# Estimates from a network trained on simulations for real and hypothetical materials (not first-principles results)

ML-r2SCAN predicts that monoclinic Ti-Cu-Eu compound Ti6CuEu5 (space group C2/m) has a formation energy per atom of 0.1 eV/atom.
ML-r2SCAN predicts that tetragonal Ca2Cu4SnAs3 (calcium copper tin arsenide) (space group P-4m2) has an estimated electronic band gap of 0.0 eV.